Approximate values: calculated results with some random noise added.

Note that the approximate HSE06 complex binding energy (> 0 is attractive) for neutral pair from neutral constituents for a substitutional zinc atom complexed with iron at an interstitial site in Si is about 1.67 eV.
Evaluating the complex binding energy (> 0 is attractive) for neutral pair from neutral constituents for a germanium–silicon divacancy in zinc-blende Si0.5Ge0.5 (chemically ordered alloy) (remark: v_Ge–v_Si(0) can rearrange into a lower defect; v_Ge–v_Si can rearrange into a lower defect; v_Ge(0) can rearrange into a lower defect) with approximate HSE06 gives 1.91 eV.
Approximate HSE06 complex binding energy (> 0 is attractive) for neutral pair from neutral constituents for Al on La's site next to Ge on La's site in hexagonal La2O3 (P-3m1): 0.42 eV.
At the approximate HSE06 level, the complex binding energy (> 0 is attractive) for neutral pair from neutral constituents for fluorine substituting for nitrogen complexed with phosphorus substituting for nitrogen in GaN is about 0.82 eV.
Density functional theory with approximate HSE06 puts the complex binding energy (> 0 is attractive) for neutral pair from neutral constituents for carbon substituting for sulfur complexed with tantalum substituting for tungsten in 2H-WS2 (P63/mmc) at about -0.1 eV.
What does approximate HSE06 give for the complex binding energy (> 0 is attractive) for neutral pair from neutral constituents of aluminum substituting for silicon complexed with potassium at an interstitial site in alpha-quartz SiO2? 7.7 eV.
We consider Bi on Si's site next to Bi on Si's site in diamond cubic Si (Fd-3m), for which the approximate HSE06 complex binding energy (> 0 is attractive) for neutral pair from neutral constituents is -0.05 eV.
Approximate HSE06 puts the complex binding energy (> 0 is attractive) for neutral pair from neutral constituents for Hf on La's site next to interstitial H in hexagonal La2O3 (P-3m1) (remark: a level of Hf_La(0) may be missing) at about 3.8 eV.
Estimated complex binding energy (> 0 is attractive) for neutral pair from neutral constituents for F on O's site next to F on O's site in anatase TiO2 (I41/amd) (approximate HSE06): -0.18 eV.
This section concerns B on Ge's site next to N on Ge's site in diamond-cubic Ge (Fd-3m), whose complex binding energy (> 0 is attractive) for neutral pair from neutral constituents in approximate HSE06 is 0.19 eV.
